Compound & Space group & Theory & Remark & Result \\
\hline
orthorhombic strontium niobium oxide SrNbO₃(112) surface & Pnma & ML-r²SCAN & - & surface energy per unit area 1.43 J m-2 \\
triclinic aluminum zinc selenide Al₆Zn₂Se₁₁ & P1̄ & ML-r2SCAN+rVV10 & - & hole mass 1.69 m_e \\
a-Pb₀.₇₄Si₀.₂₁In₀.₀₅O₁.₂₄ & - & ML-r2SCAN+rVV10 & a learned potential made the glass & mass density 7.26 g/cc \\
rhombohedral Rb₂Ge(OH)₆ & R3̄ & ML-r²SCAN & - & predicted E_gap 4.96 eV \\
monoclinic lithium hafnium titanium oxide Li₄HfTiO₆ & C2/c & ML-r²SCAN & - & K_0 107 GPa \\
film of orthorhombic CaBr₂(110) on monoclinic Cu₂SiSe₃(010) & - & ML-r2SCAN+rVV10 & this method failed a lab check & work of separation 0.30 J m-2 \\
triclinic manganese beryllium cadmium sulfide Mn₃Be₁₀Cd₂S₁₅ & P1̄ & ML-r²SCAN & - & enthalpy of formation -1.07 eV/atom \\
ZnFeGa & Pbcm & ML-r²SCAN & - & predicted E_gap 0.00 eV \\